These calculated values have been blurred a little, so none is exact.

We consider the junction between Hg0.125Cd0.875S0.9375Se0.0625 and MgS0.5625Se0.1875Te0.25 on a (001) InP substrate, for which the approximate HSE06 with spin–orbit coupling conduction band offset E_c(MgS0.5625Se0.1875Te0.25) − E_c(Hg0.125Cd0.875S0.9375Se0.0625) is 1.58 eV.
Evaluating the conduction band offset E_c(In0.5625Al0.4375Sb) − E_c(In0.25Al0.75Sb) for the junction between InAlSb (In content 25%) and InAlSb (In content 56.25%) on a (001) In0.5625Al0.4375Sb substrate with approximate HSE06 with spin–orbit coupling gives about -0.40 eV.
The approximate HSE06 with spin–orbit coupling prediction for the conduction band offset E_c(ZnSe0.6875Te0.3125) − E_c(Zn0.6875Mg0.3125Se) of the junction between ZnMgSe (Zn content 68.75%) and ZnSeTe (Te content 31.25%) on a (001) GaAs substrate is -0.1 eV.
Property: conduction band offset E_c(Si) − E_c(Si0.8125Ge0.1875); system: the junction between SiGe (Ge content 18.75%) and Si on a (001) Si0.875Ge0.125 substrate; approximate HSE06 with spin–orbit coupling value: about 0.2 eV.
With the approximate HSE06 with spin–orbit coupling functional, the conduction band offset E_c(GaSb) − E_c(InAs0.625Sb0.375) for InAs0.625Sb0.375/GaSb on GaSb(110) works out to about 0.79 eV.
This section concerns the junction between GaAsSb (Sb content 31.25%) and In0.625Al0.3125Ga0.0625As on a (001) In0.875Al0.125P substrate, whose conduction band offset E_c(In0.625Al0.3125Ga0.0625As) − E_c(GaAs0.6875Sb0.3125) in approximate HSE06 with spin–orbit coupling is -0.15 eV.
Applied to InAs0.875Sb0.125/In0.625Ga0.375As0.75Sb0.25 on InAs(001), approximate HSE06 with spin–orbit coupling gives the conduction band offset E_c(In0.625Ga0.375As0.75Sb0.25) − E_c(InAs0.875Sb0.125) as 0.11 eV.
Result for the junction between AlAsP (P content 87.5%) and AlGaP (Al content 68.75%) on a (110) GaP substrate, approximate HSE06 with spin–orbit coupling level, conduction band offset E_c(Al0.6875Ga0.3125P) − E_c(AlAs0.125P0.875): about -0.08 eV.
The conduction band offset E_c(YAl0.5Ga0.5O3) − E_c(LaAlO3) for the junction between LaAlO3 and YAl0.5Ga0.5O3 on a (001) LaAlO3 substrate (remark: this method failed a lab check: barrier for electrons), according to approximate dielectric-dependent hybrid with spin–orbit coupling, is about 1.5 eV.
The table lists the approximate HSE06 with spin–orbit coupling conduction band offset E_c(ZnSe0.75Te0.25) − E_c(Zn0.8125Cd0.1875S) for the junction between ZnCdS (Zn content 81.25%) and ZnSeTe (Te content 25%) on a (001) GaAs substrate as about 0.09 eV.
The conduction band offset E_c(Zn0.1875Mg0.8125Te) − E_c(CdS0.3125Te0.6875) for the junction between CdSTe (Te content 68.75%) and ZnMgTe (Zn content 18.75%) on a (001) Zn0.1875Mg0.8125Te substrate, according to approximate HSE06 with spin–orbit coupling, is 1.22 eV.
When Al0.375Ga0.625Sb/Al0.9375Ga0.0625Sb on GaSb(001) is treated with approximate HSE06 with spin–orbit coupling, the conduction band offset E_c(Al0.9375Ga0.0625Sb) − E_c(Al0.375Ga0.625Sb) is about 0.11 eV.
For a system consisting of the junction between AlGaAs (Al content 37.5%) and InAlP (In content 75%) on a (001) GaAs substrate, the approximate HSE06 with spin–orbit coupling conduction band offset E_c(In0.75Al0.25P) − E_c(Al0.375Ga0.625As) is -0.12 eV.
